Neural-network predictions for materials that may not exist (not calculations):

Calculations on the (010) surface of C22H16N2 in P21/c (from the bulk band edges) with ML-r2SCAN+rVV10 yield an ionization potential (IP) of 5.12 eV.
Calculations on Cd₂GeSe₄ in I4̄2m with ML-HSE06 hybrid DFT yield a high-frequency dielectric constant of 6.06.
With ML-r2SCAN meta-GGA, we obtain for the (001) surface plane of vanadium aluminum titanium oxide V₃₄AlTi₃₃O in P1 a surface energy γ of 2.12 J/m².
With ML-r2SCAN+rVV10, we obtain for the Be₃Se₂Te (110) surface in Imm2 an ionization potential (IP) of 5.94 eV.
With ML-r2SCAN+rVV10, we obtain for the Al (111)/Si-terminated V₃Si (111) (A15 structure) interface (remark: this method failed a lab check) a work of separation (WoS) of 3.04 J/m².
With ML-r2SCAN meta-GGA, we obtain for the lutetium scandium oxide Lu₁₅ScO₂₄ in P1 an electron effective mass of 0.47 m0.
With ML-r2SCAN+rVV10, we obtain for amorphous Si53B34Ba13 oxynitride with 18% N (remark: a learned potential made the glass) a formation energy per atom (E_form) of -2.53 eV atom⁻¹.
Calculations on the barium niobium iron phosphide Ba₁₂NbFe₆P₇ in P4̄m2 with ML-r2SCAN meta-GGA yield an estimated band gap E_g of 0.00 eV.
With ML-r2SCAN meta-GGA, we obtain for Ta4NbRu5 in P4/mmm a bulk elastic modulus of 260 GPa.
Calculations on migration of the In interstitial in thorium indium nitride Th₃In₃N in Fd3̄m (path: the easiest) with ML-r2SCAN on a learned potential's paths yield a migration barrier of 0.43 eV.
With an ML model of the study of adsorption in HSE06 (starting from r2SCAN's structures), we obtain for the (210) surface plane of hafnium sulfide Hf₃S₄ in P42₁2 a HSE06-calculated hydrogen adsorption energy ΔE_H of -0.91 eV.
With ML-HSE06 hybrid DFT, we obtain for Zr7TiO16 in P-1 a low-frequency dielectric constant of 22.8.